Estimated by a model fitted to DFT

{"formula": "hexagonal Zr5Al3C (10-10) deposited on cubic YB6 (110)", "xc": "surrogate r2SCAN+rVV10", "ideal work of separation (W_sep) [J m⁻²]": 3.36}